{"compound": "glassy C25H45Si30 (2.255 g/cm3)", "method": "ML-DFT-r2SCAN", "remark": "a learned potential made the glass", "static relative permittivity": 7.4}
{"compound": "glassy Ge22Sb18Te33S27 (at.%)", "method": "ML-DFT-r2SCAN", "remark": "a learned potential made the glass", "static relative permittivity": 23}
{"compound": "glassy Si5C48O5H42 (at.%, 1.916 g/cm3)", "method": "ML-DFT-r2SCAN", "remark": "a learned potential made the glass", "static relative permittivity": 5.4}
{"compound": "glassy WO3–SiO2 (56 mol% WO3, 44 mol% SiO2)", "method": "ML-DFT-r2SCAN", "remark": "a learned potential made the glass", "static relative permittivity": 7.0}
{"compound": "glassy B2O3–SiO2–HfO2 (37.9 mol% B2O3, 34.5 mol% SiO2, 27.6 mol% HfO2)", "method": "ML-DFT-r2SCAN", "remark": "a learned potential made the glass", "static relative permittivity": 5.7}
{"compound": "amorphous Ga36C33Zn31 oxide", "method": "ML-DFT-r2SCAN", "remark": "a learned potential made the glass", "static relative permittivity": 9}
{"compound": "amorphous Pt30Ni25Hf23La22 oxide", "method": "ML-DFT-r2SCAN", "remark": "a learned potential made the glass", "static relative permittivity": 18}
{"compound": "glassy TiO2-ZrO2 (molar ratio 82:18)", "method": "ML-DFT-r2SCAN", "remark": "a learned potential made the glass", "static relative permittivity": 31}
{"compound": "glassy Ge21P8Te63Se8 (at.%)", "method": "ML-DFT-r2SCAN", "remark": "a learned potential made the glass", "static relative permittivity": 24}
{"compound": "amorphous Al72C28 oxide", "method": "ML-DFT-r2SCAN", "remark": "a learned potential made the glass", "static relative permittivity": 7.3}
{"compound": "glassy ZnO–GeO2 (76 mol% ZnO, 24 mol% GeO2)", "method": "ML-DFT-r2SCAN", "remark": "a learned potential made the glass", "static relative permittivity": 11}
{"compound": "glassy Al2O3–Nb2O5–SiO2 (55.2 mol% Al2O3, 17.2 mol% Nb2O5, 27.6 mol% SiO2)", "method": "ML-DFT-r2SCAN", "remark": "a learned potential made the glass", "static relative permittivity": 10}
{"compound": "glassy Hf0.55Al0.32Zr0.13O1.32N0.35", "method": "ML-DFT-r2SCAN", "remark": "a learned potential made the glass", "static relative permittivity": 19}
{"compound": "amorphous Al71Sr29 oxide", "method": "ML-DFT-r2SCAN", "remark": "a learned potential made the glass", "static relative permittivity": 10}
{"compound": "amorphous Sn63Ti32Al5 oxide", "method": "ML-DFT-r2SCAN", "remark": "a learned potential made the glass", "static relative permittivity": 17}
{"compound": "amorphous Si48In30Sn22 oxide", "method": "ML-DFT-r2SCAN", "remark": "a learned potential made the glass", "static relative permittivity": 9}